Surrogate-model predictions for real and hypothetical materials:

When ML ZrS$_{2}$ on a PdTe$_{2}$ electrode is calculated with ML-r2SCAN+rVV10 with HSE06 band edges (remark: this method failed a lab check), the electron barrier height is 0.30 eV.
We ran ML-r2SCAN+rVV10 with HSE06 band edges on ML MoSi$_{2}$N$_{4}$ on a Sn (101) electrode (remark: this method failed a lab check) and found that its electron barrier height is 0.44 eV.
When monolayer antimonene on Pt(111) is calculated with ML-r2SCAN+rVV10 with HSE06 band edges (remark: this method failed a lab check), the electron barrier height is 0.98 eV.
When monolayer ZrSe2 on NbN(100) is calculated with ML-r2SCAN+rVV10 with HSE06 band edges (remark: this method failed a lab check), the electron barrier height is 0.21 eV.